Machine-learning estimates:

triclinic Sr3LaSc2CuAs7Rh (P-1, triclinic) by ML-r2SCAN+rVV10 -> solar absorptance of an opaque sample 60.3 %